WIr/InP (001) contact | ML-r²SCAN with HSE06 band edges (remark: this method failed a lab check) | ΦBn: 0.41 eV